Machine-learning estimates, not calculations

We ran surrogate r²SCAN+rVV10 on the cubic ScAl$_3$(111)/orthorhombic ScAlN$_2$(100) [wurtzite (11-20)] interface (remark: this method failed a lab check: work of separation) and found that its interfacial work of separation is 2.1 J m⁻².
When CuZn(110) on top of C54-type TiSi$_2$(001) is calculated with surrogate r²SCAN+rVV10 (remark: this method has passed no lab check, and failed one on pairs that react), the interfacial work of separation is 2.8 J m⁻².